Machine-learning estimates, not calculations

Task: estimate the surrogate HSE06 result for the complex formed by a niobium dopant on a silicon site and a phosphorus dopant on a silicon site in quartz (SiO2) [#154] (remark: shallow levels aren't counted).
Answer: transition level above valence band (-1/-2) 7.06 eV

Task: estimate the estimated HSE06 result for the complex formed by a calcium dopant on a zinc site and a germanium dopant on a zinc site in B4 ZnO (remark: shallow levels aren't counted).
Answer: transition level above valence band (+2/+1) 2.35 eV

Task: estimate the ML-predicted HSE06 result for the complex formed by a silver dopant on a germanium site and interstitial germanium in rutile GeO2 (remark: shallow levels aren't counted).
Answer: transition level above valence band (+2/+1) 1.43 eV

Task: estimate the ML-predicted HSE06 result for As on Se's site next to O on Se's site in zinc-blende ZnSe [F-43m] (remark: shallow levels aren't counted).
Answer: transition level above valence band (0/-1) 0.52 eV

Task: estimate the ML-estimated HSE06 result for Pt on Si's site next to Sc on Si's site in diamond cubic Si [Fd-3m] (remark: shallow levels aren't counted).
Answer: transition level above valence band (+1/0) 0.49 eV

Q: What does estimated HSE06 give for the complex formed by a nitrogen dopant on an oxygen site and a titanium dopant on a tin site in rutile SnO2 [#136] (remark: shallow levels aren't counted)?
A: The transition level above valence band (+2/0) is 1.09 eV.

Q: What does surrogate HSE06 give for the complex formed by an iodine dopant on a nitrogen site and a nitrogen monovacancy in wurtzite AlN [#186] (remark: shallow levels aren't counted)?
A: The transition level above valence band (0/-1) is 4.8 eV.

Q: What does estimated HSE06 give for Fe on Hf's site next to interstitial Na in HfZrO4 [Pc] (an ordered alloy) (remark: shallow levels aren't counted)?
A: The transition level above valence band (0/-1) is 3.01 eV.

Q: What does ML-HSE06 give for Ca on La's site next to Y on La's site in rhombohedral LaAlO3 [R-3c] (remark: shallow levels aren't counted)?
A: The transition level above valence band (0/-1) is 0.32 eV.

Q: What does ML-estimated HSE06 give for the complex formed by a calcium dopant on a hafnium site and a tellurium dopant on an oxygen site in monoclinic HfO2 [#14] (remark: shallow levels aren't counted)?
A: The transition level above valence band (+2/0) is 1.86 eV.

Q: What does ML-predicted HSE06 give for the complex formed by a scandium dopant on a gallium site and nickel in an interstitial position in wurtzite GaN [#186] (remark: shallow levels aren't counted)?
A: The transition level above valence band (+2/+1) is 0.84 eV.

Task: estimate the surrogate HSE06 result for interstitial Cu next to interstitial Cu in C [Fd-3m] (remark: shallow levels aren't counted).
Answer: transition level above valence band (0/-1) 5.08 eV

Q: What does ML-estimated HSE06 give for the complex formed by an arsenic antisite on the gallium site and lithium in an interstitial position in zincblende GaAs (remark: shallow levels aren't counted)?
A: The transition level above valence band (+3/+2) is 0.08 eV.

Task: estimate the ML-predicted HSE06 result for the complex formed by a beryllium dopant on an indium site and a lutetium dopant on an indium site in bixbyite In2O3 [#206] (remark: shallow levels aren't counted).
Answer: transition level above valence band (0/-1) 1.24 eV

Task: estimate the ML-HSE06 result for Ga on Si's site next to interstitial N in 4H-SiC [P63mc] (remark: shallow levels aren't counted).
Answer: transition level above valence band (0/-1) 1.75 eV

Q: What does ML-estimated HSE06 give for F on P's site next to O on P's site in zinc-blende GaP [F-43m] (remark: shallow levels aren't counted)?
A: The transition level above valence band (+1/0) is 1.43 eV.

Q: What does surrogate HSE06 give for the complex formed by a calcium dopant on a boron site and hydrogen in an interstitial position in hexagonal BN (remark: shallow levels aren't counted)?
A: The transition level above valence band (+1/0) is 0.82 eV.

Q: What does ML-estimated HSE06 give for the complex formed by a substitutional bismuth atom and manganese in an interstitial position in Ge-I (remark: shallow levels aren't counted)?
A: The transition level above valence band (+2/+1) is 0.35 eV.

Q: What does estimated HSE06 give for the complex formed by a fluorine dopant on an oxygen site and a tungsten dopant on a strontium site in tetragonal TiSrO3 [#140] (remark: shallow levels aren't counted)?
A: The transition level above valence band (+4/+3) is 2.15 eV.

Task: estimate the surrogate HSE06 result for Hf on W's site next to Zr on W's site in 2H-WS2 [P63/mmc] (remark: shallow levels aren't counted).
Answer: transition level above valence band (-1/-2) 0.53 eV

Task: estimate the surrogate HSE06 result for the complex formed by a boron dopant on an yttrium site and hydrogen in an interstitial position in cubic Y2O3 (remark: shallow levels aren't counted).
Answer: transition level above valence band (+1/-1) 3.62 eV

Q: What does ML-predicted HSE06 give for Sr on Mo's site next to Ta on Mo's site in 2H-MoS2 [P63/mmc] (remark: shallow levels aren't counted)?
A: The transition level above valence band (-1/-2) is 0.82 eV.

Task: estimate the estimated HSE06 result for the complex formed by a manganese dopant on a gallium site and a manganese dopant on a gallium site in monoclinic Ga2O3 (remark: shallow levels aren't counted).
Answer: transition level above valence band (+2/+1) 1.32 eV

Q: What does ML-estimated HSE06 give for the complex formed by a manganese dopant on a magnesium site and a nitrogen dopant on an oxygen site in MgO [#225] (remark: shallow levels aren't counted)?
A: The transition level above valence band (0/-1) is 3.56 eV.